Approximate values from a learned model:

1. orthorhombic platinum digermanide(101) slab [No. 58]: ML-RPBE adsorption energy of O by RPBE 0.7 eV
2. Zn27In9Fe8Sn3 [P4/mmm]: ML-r2SCAN+U estimated band gap 0.0 eV
3. orthorhombic Ag2NbTaTe5 [No. 69]: ML-r2SCAN+rVV10 shear modulus 20 GPa
4. a-HfGaSe (atomic ratio Hf:Ga:Se = 61:26:13): ML-r2SCAN with HSE06's shift (remark: a learned potential made the glass; this method failed a lab check) estimated Tauc gap 2.7 eV
5. monoclinic titanium dioxide [No. 12], H interstitial: ML-HSE (remark: further charges may be stable) transition level above valence band (+1/0) 3.9 eV
6. tetragonal CoNi24Pt8Sb [No. 107]: ML-r²SCAN estimated band gap 0.0 eV
7. Pnma Ca2GeO4(100) with a Fm-3m VN(100) overlayer: ML-r2SCAN+rVV10 (remark: this method failed a lab check) work of separation 0.8 J/m²
8. La4N2Po3 [C2/m]: ML-HSE estimated band gap 1.2 eV
9. rhombohedral O6OsSr4 [No. 167]: ML-PBEsol+U static permittivity 17
10. β-Al0.5In0.25Ga1.25O3/β-(AlxGa1−x)2O3 (x = 0.375) interface on a (−201) β-Al0.75Ga1.25O3 substrate: an ML model of a dielectric-dependent hybrid + SOC (remark: this method failed a lab check) hole barrier from the first layer into the second 0.3 eV
11. monoclinic BFeSi(11-2) slab [No. 12]: ML-r²SCAN work function 4.8 eV
12. cubic lead zirconate(110) slab [No. 221], from the bulk band edges: ML-HSE ionization energy 6.3 eV
13. UPuO4 [R-3m]: ML-r2SCAN, quasi-harmonic to first order mean linear thermal expansion at 300 K by r2SCAN 9 10⁻⁶/K
14. FrPd2S3 [R-3m], interstitial Fr: ML-HSE (remark: further charges may be stable) transition level above valence band (+1/0) 1.6 eV
15. orthorhombic Bi8PbSe [No. 44]: ML-rev-vdW-DF2 estimated band gap 0.0 eV
16. monoclinic Pd4Sc4Ta(131) slab [No. 12]: ML-r²SCAN work function 3.8 eV